* tetragonal As2 Hf1 Ti1 (118) surface in I4/mmm, tetragonal: ML-r2SCAN surface energy 1.21 J/m2
* Gd4GeO4 in I-4, (211) surface: ML-r2SCAN surface energy 0.99 J/m2